Every entry in this file is a machine-learned estimate of what the listed functional would return, not a calculated or measured result. Some random noise has been added.

Method: surrogate HSE06; property: pair binding energy (neutral charge states, negative if unbound); structure: SiGe (F-43m) with the Sr-on-Ge substitution sitting right next to the N_i defect; value: 2.97 eV.
If you need the binding energy of the added interstitial for the defect in germanium made by adding a single C interstitial to a vacant site bordered by three Be in substitutional positions (remark: all defects neutral), surrogate HSE06 gives about 4.2 eV.
The surrogate HSE06 prediction for the binding energy of the added interstitial of the W_i defect held at the dopant-decorated vacancy In3V in Ge (remark: all defects neutral) is 2.15 eV.
Surrogate HSE06 | the nearest-neighbour pair of interstitial Zr and the Na interstitial in SiGe, ordered as zinc blende (the real alloy is random) | binding energy (neutral pair relative to its separate neutral parts, positive if bound) | 1.4 eV
Going by surrogate HSE06, the association energy (energy released on pairing, with all species neutral) for SiGe, ordered as zinc blende (the real alloy is random) with one Sr atom in place of a host Si atom sitting right next to an interstitial Hf atom should be 3.0 eV.
The neutral-pair binding energy (positive when the pair is more stable than its separate neutral parts) that surrogate HSE06 assigns to the first-neighbour pair formed by N on the Si sublattice and the Zr_Si substitutional defect in SiGe, ordered as zinc blende (the real alloy is random) is about 0.4 eV.
Density functional theory with surrogate HSE06 puts the neutral-pair binding energy for a pair of adjacent defects in germanium comprising the Sn_Ge substitutional defect and Fe at a site normally held by Ge at 0.4 eV.
The surrogate HSE06 functional places the association energy (energy released on pairing, with all species neutral) for O at a site normally held by Ge next to Si substituting for Ge in Ge (Fd-3m) at 0.4 eV.
Going by surrogate HSE06, the neutral-pair binding energy (positive when the pair is more stable than its separate neutral parts) for the nearest-neighbour pair of substitutional Se on the Ge site and the Na_i defect in Ge should be 0.5 eV.
